(201)-oriented NdZnSbO surface (space group P4/nmm, No. 129); ML-r²SCAN+rVV10 (remark: 4f levels left out); ionization energy: 3.66 eV
Li3SbO4 (lithium orthoantimonate) (space group P-1, No. 2), (100)-oriented surface; ML-r²SCAN+rVV10; ionization energy: 6.12 eV
(102)-oriented MgPtO2 surface (space group P2_1/m, No. 11); ML-r²SCAN+U+rVV10; ionization energy: 4.58 eV
(100)-oriented Co4Se4S9O3 surface (space group P1, No. 1); ML-r²SCAN+U+rVV10; ionization energy: 5.60 eV
(110)-oriented SrLaEu2Si2Se8 surface (space group I-4, No. 82); ML-r²SCAN+rVV10; ionization energy: 3.42 eV
(001)-oriented Ba3Fe2O6 surface (space group I4/mmm, No. 139); ML-r2SCAN; ionization energy: 3.32 eV
(111)-oriented Ni6Cr2O9 surface (space group P-1, No. 2); ML-r2SCAN; ionization energy: 4.45 eV
(10-11)-oriented Ba24Hf5ZrO36 surface (space group P-3, No. 147); ML-r2SCAN; ionization energy: 3.40 eV